Crystal  Space group  Method  Bulk modulus B_0 [GPa]
Na5AgF6  C2/m  ML-PBEsol  48.3